Estimated by a model fitted to DFT

| Crystal | Space group | System | Method | Remark | Result |
|---|---|---|---|---|---|
| zircon-type ZrSiO4 | - | interstitial Se (Se_{i}) diffusion, q = -2 | ML-estimated DFT (r2SCAN) | - | migration barrier 0.47 eV |
| 3C-silicon carbide | - | pair made of Ge on the Si site and Ti on the Si site | estimated hybrid DFT (HSE06) | - | E_b (E_F at the CBM, energy released on pairing) -0.06 eV |
| α-gallium nitride | - | pair made of Ge on the Ga site and Re on the Ga site | estimated hybrid DFT (HSE06) | shallow levels aren't counted | (0/+) defect level above the top of the valence band 2.58 eV |
| diamond cubic Si | Fd-3m | Mn on Si's site next to interstitial Cu | surrogate hybrid DFT (HSE06) | shallow levels aren't counted | (0/+) defect level above the top of the valence band 0.55 eV |
| zinc-blende SiGe | - | pair made of a Cr interstitial and a Mn interstitial, ordered alloy structure | ML-hybrid DFT (HSE06) | - | E_b (Cr_{i}[+] + Mn_{i}[+] ⇌ (Cr_{i}-Mn_{i})[2+], energy released on pairing) 0.41 eV |
| B1 magnesium oxide | - | pair made of B on the Mg site and a Mg-on-O antisite defect | ML-estimated hybrid DFT (HSE06) | shallow levels aren't counted | (3+/5+) defect level above the top of the valence band 1.97 eV |
| cuprite cuprous oxide | - | interstitial Ca (Ca_{i}) diffusion, q = +2 | ML-predicted hybrid DFT (HSE06) | - | migration barrier 0.3 eV |
| monoclinic zirconia | - | pair made of Te on the O site and a H interstitial | surrogate hybrid DFT (HSE06) | - | E_b (Te_{O}[0] + H_{i}[+] ⇌ (Te_{O}-H_{i})[+], energy released on pairing) 0.43 eV |
| zinc-blende GaAs | F-43m | O on As's site next to interstitial Mn | estimated hybrid DFT (HSE06) | shallow levels aren't counted | (+/2+) defect level below the bottom of the conduction band 1.09 eV |
| cubic yttrium oxide | Ia-3 | pair made of Zn on the Y site and a Na interstitial | ML-predicted hybrid DFT (HSE06) | - | E_b (E_F at midgap, energy released on pairing) 0.92 eV |
| C54 titanium disilicide | - | migration of the Mg_{Si}–V_{Si} pair | ML-predicted DFT (r2SCAN) | - | migration barrier 1.25 eV |
| alpha-alumina | R-3c | pair made of Na on the Al site and a native O interstitial | ML-predicted hybrid DFT (HSE06) | - | E_b (Na_{Al}[2−] + O_{i}[0] ⇌ (Na_{Al}-O_{i})[2−], energy released on pairing) 0.7 eV |
| IGZO | P2/m | pair made of Ba on the In site and Sn on the Ga site, ordered alloy structure | ML-predicted hybrid DFT (HSE06) | shallow levels aren't counted | (+/2+) defect level below the bottom of the conduction band 2.76 eV |
| B4 zinc oxide | - | pair made of P on the Zn site and S on the O site | estimated hybrid DFT (HSE06) | - | E_b (P_{Zn}[3+] + S_{O}[0] ⇌ (P_{Zn}-S_{O})[3+], energy released on pairing) -0.08 eV |
| ceria (CeO2) | - | pair made of the O vacancy and a F interstitial | surrogate hybrid DFT (HSE06) | - | E_b (V_{O}[2+] + F_{i}[0] ⇌ (V_{O}-F_{i})[2+], energy released on pairing) 0.71 eV |
| BN | F-43m | C on B's site next to Hf on B's site | ML-estimated hybrid DFT (HSE06) | shallow levels aren't counted | (−/0) defect level above the top of the valence band 5.28 eV |
| monoclinic hafnium oxide | - | pair made of La on the Hf site and Se on the O site | ML-predicted hybrid DFT (HSE06) | - | E_b (neutral defects, energy released on pairing) 1.62 eV |
| B3 aluminum arsenide | - | pair made of Mn on the Al site and a F interstitial | ML-estimated hybrid DFT (HSE06) | shallow levels aren't counted | (−/0) defect level below the bottom of the conduction band 1.48 eV |
| hexagonal La2O3 | P-3m1 | In on La's site next to interstitial Be | ML-hybrid DFT (HSE06) | - | E_b (neutral defects, energy released on pairing) 0.58 eV |
| 2H-aluminum nitride | - | pair made of P on the N site and Zn on the Al site | surrogate hybrid DFT (HSE06) | shallow levels aren't counted | (0/+) defect level above the top of the valence band 1.29 eV |
| zinc-blende ZnSe | - | interstitial Ta (Ta_{i}) diffusion, q = +3 | ML-estimated DFT (r2SCAN) | - | migration barrier 1.45 eV |
| alpha-SnO | P4/nmm | Na on Sn's site next to Sr on Sn's site | ML-predicted hybrid DFT (HSE06) | shallow levels aren't counted | (−/0) defect level above the top of the valence band 0.16 eV |
| rhombohedral lanthanum aluminate | - | pair made of Lu on the La site and W on the La site | ML-predicted hybrid DFT (HSE06) | - | E_b (Lu_{La}[0] + W_{La}[3+] ⇌ (Lu_{La}-W_{La})[3+], energy released on pairing) 0.17 eV |
| low quartz (silica) | - | pair made of As on the Si site and Te on the O site | ML-hybrid DFT (HSE06) | shallow levels aren't counted | (−/+) defect level above the top of the valence band 4.37 eV |